# Neural-network predictions for possibly hypothetical materials

We ran ML-r²SCAN+rVV10 on amorphous Si24Sb51Te25 (remark: a learned potential made the glass) and found that its density is 5.28 g/cm³. We ran ML-r²SCAN+rVV10 on melt-quenched amorphous Te0.39Ti0.32Nb0.29O2.145 (remark: a learned potential made the glass) and found that its density is 4.75 g/cm³. We ran ML-r²SCAN+rVV10 on amorphous Ti75Ta13W12 oxide (remark: a learned potential made the glass) and found that its density is 4.97 g/cm³. We ran ML-r²SCAN+rVV10 on melt-quenched amorphous Ta0.69Y0.19Hf0.12O2.25 (remark: a learned potential made the glass) and found that its density is 7.58 g/cm³. When a-Fe0.81Al0.12Ga0.07 is calculated with ML-DFT (r2SCAN) (remark: a learned potential made the glass), the density is 7.10 g/cm³. When melt-quenched amorphous La0.55Zr0.24Al0.21O1.62 is calculated with ML-r²SCAN+rVV10 (remark: a learned potential made the glass), the density is 5.57 g/cm³. When melt-quenched amorphous B2O3 is calculated with ML-r²SCAN+rVV10 (remark: a learned potential made the glass), the density is 2.05 g/cm³. We ran ML-r²SCAN+rVV10 on melt-quenched amorphous In0.1Si0.07S0.83 (remark: a learned potential made the glass) and found that its density is 2.51 g/cm³. When amorphous Hf68Ti20Bi12 oxide is calculated with ML-r²SCAN+rVV10 (remark: a learned potential made the glass), the density is 8.43 g/cm³. When melt-quenched amorphous Hf0.48Al0.34Zr0.18O1.83 is calculated with ML-r²SCAN+rVV10 (remark: a learned potential made the glass), the density is 7.02 g/cm³. When a-W0.77Zr0.23 is calculated with ML-DFT (r2SCAN) (remark: a learned potential made the glass), the density is 15.05 g/cm³. We ran ML-r²SCAN+rVV10 on amorphous Zr83Nb12Lu5 oxynitride with 50% N (remark: a learned potential made the glass) and found that its density is 5.78 g/cm³.